Neural-network predictions for real and hypothetical materials.

According to ML-r2SCAN shifted to the HSE06 gap, triclinic BaAl2SnS6 (P1, no. 1) has a birefringence in the long-wavelength limit of 0.05.

At the ML-r2SCAN shifted to the HSE06 gap level, triclinic Nd2Ge3O9 (P-1, no. 2) shows a birefringence in the long-wavelength limit of 0.03.

According to ML-r2SCAN shifted to the HSE06 gap, triclinic KNa2Li4B7O14 (P-1, no. 2) has a birefringence in the long-wavelength limit of 0.03.

According to ML-r2SCAN shifted to the HSE06 gap, monoclinic Pb2CrO5 (C2/m, no. 12) has a birefringence in the long-wavelength limit of 0.11.